According to ML-r2SCANh, Sr2ZrTi(BO3)4 (R-3) has a formation energy per atom of -3.14 eV per atom.
According to ML-DFT-r2SCAN, the Mg_Zr + Zr_Mg antisite pair in Mg$_{2}$Zr (I4/mmm, no. 139) (charge: 0) has an energy cost of swapping two nearby atoms of 0.80 eV.
According to ML-DFT-r2SCAN, LaSr$_{2}$SbO$_{6}$ (I4/m, no. 87) has an ε$_{∞}$ (r2SCAN) of 3.80.
According to ML-DFT-r2SCAN, the (130) surface of Cs5Rb3GaAg3Te7 (Ibam) has a surface energy γ of 0.19 J/m^2.